{"formula": "B2BeN4Si", "sg": "I-4", "case": "hydrogen interstitial", "xc": "an ML model of the study of a defect (r²SCAN, against HSE06's band edges)", "remark": "further charges may be stable", "formation energy of the defect with the Fermi level at mid-gap, under growth conditions that favour it [eV]": 3.01}
{"formula": "AgGaS2", "sg": "I-42d", "case": "aluminum atom occupying a gallium lattice site, in the growth limit that most favours this defect", "xc": "ML-r²SCAN with HSE06 band edges", "remark": "further charges may be stable", "defect formation energy at mid-gap [eV]": -0.02}
{"formula": "O2Rb2Se2U", "sg": "C2/m", "case": "rubidium antisite on the selenium site, in the growth limit that most favours this defect", "xc": "ML-r²SCAN with HSE06 band edges", "remark": "further charges may be stable", "defect formation energy at mid-gap [eV]": 1.62}
{"formula": "HgIn2S4", "sg": "P4/nnc", "case": "nitrogen atom occupying a sulfur lattice site, in the growth limit that most favours this defect", "xc": "ML-r²SCAN with HSE06 band edges", "remark": "further charges may be stable", "defect formation energy at mid-gap [eV]": 3.75}
{"formula": "Ag3F7Zr", "sg": "Cm", "case": "tellurium atom occupying a zirconium lattice site, in the growth limit that most favours this defect", "xc": "ML-r²SCAN with HSE06 band edges", "remark": "further charges may be stable", "defect formation energy at mid-gap [eV]": 0.64}
{"formula": "MnP4", "sg": "P-1", "case": "Si on P's site, in the growth that favours it most", "xc": "ML-r²SCAN with HSE06 band edges", "remark": "further charges may be stable", "defect formation energy at mid-gap [eV]": 0.45}
{"formula": "CsCuPaTe3", "sg": "Cmcm", "case": "protactinium vacancy, in the growth limit that most favours this defect", "xc": "ML-r²SCAN with HSE06 band edges", "remark": "further charges may be stable", "defect formation energy at mid-gap [eV]": 1.18}
{"formula": "CaMg3N4Si", "sg": "I41/a", "case": "zirconium atom occupying a magnesium lattice site, in the growth limit that most favours this defect", "xc": "ML-r²SCAN with HSE06 band edges", "remark": "further charges may be stable", "defect formation energy at mid-gap [eV]": 0.30}
{"formula": "Mg5SSe4", "sg": "Immm", "case": "lithium atom occupying a magnesium lattice site, in the growth limit that most favours this defect", "xc": "ML-r²SCAN with HSE06 band edges", "remark": "further charges may be stable", "defect formation energy at mid-gap [eV]": -0.40}
{"formula": "Al2Si2O7", "sg": "Aea2", "case": "N on O's site", "xc": "an ML model of the study of a defect (r²SCAN, against HSE06's band edges, with one trapped carrier's self-interaction removed)", "remark": "further charges may be stable", "formation energy of the defect with the Fermi level at mid-gap, under growth conditions that favour it [eV]": 1.89}
{"formula": "Pt15S18Sn14", "sg": "R3", "case": "antimony atom occupying a tin lattice site, in the growth limit that most favours this defect", "xc": "ML-r²SCAN+rVV10 with HSE06 band edges", "remark": "further charges may be stable", "defect formation energy at mid-gap [eV]": 0.34}
{"formula": "CsRb2At3", "sg": "P-3m1", "case": "Ba on Rb's site, in the growth that favours it most", "xc": "ML-r²SCAN with HSE06 band edges", "remark": "further charges may be stable", "defect formation energy at mid-gap [eV]": -0.72}
{"formula": "MgO4W", "sg": "P2/c", "case": "lithium atom occupying a magnesium lattice site, in the growth limit that most favours this defect", "xc": "ML-r²SCAN with HSE06 band edges", "remark": "further charges may be stable", "defect formation energy at mid-gap [eV]": 0.47}
{"formula": "Al3CuP2Se2", "sg": "P-4m2", "case": "silicon atom occupying a phosphorus lattice site, in the growth limit that most favours this defect", "xc": "ML-r²SCAN with HSE06 band edges", "remark": "further charges may be stable", "defect formation energy at mid-gap [eV]": 0.96}
{"formula": "NaLi3B4C4", "sg": "P-3m1", "case": "interstitial P", "xc": "an ML model of the study of a defect (r²SCAN, against HSE06's band edges)", "remark": "further charges may be stable", "formation energy of the defect with the Fermi level at mid-gap, under growth conditions that favour it [eV]": 5.59}
{"formula": "P4Ru", "sg": "P-1", "case": "germanium atom occupying a phosphorus lattice site, in the growth limit that most favours this defect", "xc": "ML-r²SCAN with HSE06 band edges", "remark": "further charges may be stable", "defect formation energy at mid-gap [eV]": 0.64}